Values estimated by a neural network for possibly hypothetical materials (not calculations):

tetragonal Rh2CoSn in I4/mmm by ML-DFT-r2SCAN → ε2 at 1.5 eV excluding the intraband (Drude) term 22.7
cubic La3Ni2Al6 in Im-3m by ML-DFT-r2SCAN → solar absorptivity of the opaque material 40.4 %